Machine-learning estimates:

Calculations on Mg_La in Cu1 La1 S1 Te1 (No. 14) (in the growth limit that most favours this defect) with ML-r²SCAN with HSE06 band edges (remark: further charges may be stable) yield a charge-state -1 formation energy (EF at the VB maximum) of 1.60 eV. Calculations on Au_i in silicon oxide phosphate (No. 148) (in the growth limit that most favours this defect) with ML-r²SCAN with HSE06 band edges (remark: further charges may be stable) yield a charge-state -1 formation energy (EF at the VB maximum) of 9.03 eV. Calculations on V_Bi in dibismuth tritelluride (No. 166) (in the growth limit that most favours this defect) with ML-r²SCAN+rVV10 with HSE06 band edges (remark: further charges may be stable) yield a charge-state -1 formation energy (EF at the VB maximum) of 1.49 eV. With ML-r²SCAN with HSE06 band edges, we obtain for F_O in O11 P2 Te2 (No. 62) (in the growth limit that most favours this defect) (remark: further charges may be stable) a charge-state -1 formation energy (EF at the VB maximum) of 3.89 eV. With ML-r²SCAN+rVV10 with HSE06 band edges, we obtain for H_i in ordered Mg0.125Cd0.875Te (No. 216) (in the growth limit that most favours this defect) (remark: further charges may be stable) a charge-state -1 formation energy (EF at the VB maximum) of 3.22 eV. With ML-r²SCAN with HSE06 band edges, we obtain for Ca_i in As1 Ca1 Cr1 O5 (No. 15) (in the growth limit that most favours this defect) (remark: further charges may be stable) a charge-state -1 formation energy (EF at the VB maximum) of 8.50 eV. With ML-r²SCAN with HSE06 band edges, we obtain for P_Mg in Ca4 Mg1 N6 Si2 (No. 70) (in the growth limit that most favours this defect) (remark: further charges may be stable) a charge-state -1 formation energy (EF at the VB maximum) of 5.22 eV. With ML-r²SCAN with HSE06 band edges, we obtain for Si_B in Al1 B1 P2 (No. 122) (in the growth limit that most favours this defect) (remark: further charges may be stable) a charge-state -1 formation energy (EF at the VB maximum) of 4.07 eV.